La6FeGe2Te14 in P2_12_12_1 | ML-r2SCAN | universal anisotropy index A^U 0.21
SrAg2In6 in P4/mmm | ML-r2SCAN | ratio of absorption cross-section to particle volume for a small sphere suspended in water at wavelengths of 400 to 700 nm 7.9 μm²/μm³
Pd2ZnMnS4 in I-42m | ML-r2SCAN | current spin polarization 66 %
Ca5As2O2 in P4/mmm | ML-r2SCAN, of the electrons alone, at long wavelengths | refraction index 2.5
Ta8Nb4Zn2Si3Pd4 in P-3m1 | ML-r2SCAN | bulk modulus divided by modulus of rigidity 2.2
Na3Ga2Po5As3P3 in P1 | ML-r2SCAN+rVV10 shifted to the HSE06 gap | photon energy hν at the 1 per micron onset of direct absorption 1.2 eV
kagome-staircase Ni3V2O8 | ML-HSE06 | mean atomic volume 11 A^3/atom
Rb2LiBr3 in Pnma | ML-r2SCAN and r2SCAN+rVV10 | highest LO frequency of the IR-active modes 347 cm-1